Approximate values from a learned model for materials that may not exist (not first-principles results).

When the (2 1 3) surface plane of zirconium orthogermanate (ZrGeO<sub>4</sub>) (I4<sub>1</sub>/a, No. 88) is calculated with ML-DFT (r2SCAN), the surface energy per unit area is 1.53 J m⁻².

We ran ML-DFT (r2SCAN) on amorphous Si<sub>0.49</sub>Sr<sub>0.35</sub>Ta<sub>0.16</sub>O<sub>1.39</sub>N<sub>0.226</sub> (remark: a learned potential made the glass) and found that its energy of formation (E<sub>form</sub>) is -2.81 eV/atom.

When dipotassium diselenide (K<sub>2</sub>Se<sub>2</sub>) (P-62m, No. 189) is calculated with ML-DFT (r2SCAN), the formation enthalpy is -1.11 eV/atom.

When a Cr<sub>3</sub>Pd<sub>2</sub>(4 0 -1) slab (C2/m, No. 12) is calculated with ML-DFT (r2SCAN), the work function φ is 4.22 eV.

When Cs<sub>6</sub>InGaSb<sub>4</sub> (P2<sub>1</sub>/m, No. 11) is calculated with ML-DFT (r2SCAN), the rigidity modulus is 5.3 GPa.

We ran ML-r2SCAN+U on NiReO<sub>4</sub> (I4<sub>1</sub>md, No. 109) and found that its bulk modulus K is 202 GPa.

We ran ML-DFT (r2SCAN) on Ga<sub>3</sub>Co (Pm-3m, No. 221) and found that its direction-averaged coefficient of linear thermal expansion (CLTE) at 300 K is 17.0 ppm/°C.

We ran an ML model of the study of a defect (r2SCAN, against HSE06's band edges, with one trapped carrier's self-interaction removed) on the Ni<sub>Al</sub> defect in In<sub>3</sub>AlP<sub>4</sub> (P-43m, No. 215) (remark: further charges may be stable) and found that its energy of formation of the defect with the Fermi energy at the gap centre, in the growth limit that favours it is 1.70 eV.

We ran ML-DFT (r2SCAN) on Al<sub>2</sub>O<sub>3</sub> with a Ni<sub>3</sub>Bi metal gate (remark: a learned potential made the glass) and found that its unrelaxed W<sub>ad</sub> is 0.21 J m⁻².

We ran an ML model of a dielectric-dependent hybrid+SOC on β-In0.5Ga1.5O3/β-AlIn0.5Ga0.5O3 on β-Ga2O3(010) (remark: this method failed a lab check) and found that its valence-band offset (β-In<sub>0.5</sub>Ga<sub>1.5</sub>O<sub>3</sub> minus β-AlIn<sub>0.5</sub>Ga<sub>0.5</sub>O<sub>3</sub>) is 0.09 eV.

We ran ML-r2SCAN+U on CuNi2CrO6 (R-3m) and found that its rigidity modulus is 67 GPa.

We ran ML-r2SCAN with HSE06 band edges on the CdTe (001)/PdTe<sub>2</sub> interface (remark: this method failed a lab check) and found that its E<sub>c</sub> − E<sub>F</sub> at the interface is 0.75 eV.

We ran ML-r2SCAN+rVV10 on amorphous As<sub>22</sub>Se<sub>64</sub>Te<sub>14</sub> (remark: a learned potential made the glass) and found that its elastic modulus is 14.6 GPa.

When the Ga<sub>0.9375</sub>Al<sub>0.0625</sub>As/AlAs heterojunction, strained to InAs (110) is calculated with ML-HSE06+SOC (remark: this method failed a lab check), the valence-band offset (Al<sub>0.0625</sub>Ga<sub>0.9375</sub>As minus AlAs) is 0.49 eV.

When monolayer PdSe2 on Ir(110) is calculated with ML-r2SCAN+rVV10 with HSE06 band edges (remark: this method failed a lab check), the E<sub>c</sub> − E<sub>F</sub> at the interface is 1.04 eV.

When copper diphosphide (CuP<sub>2</sub>) (C2/c, No. 15) is calculated with ML-DFT (r2SCAN), the formation enthalpy is -0.13 eV/atom.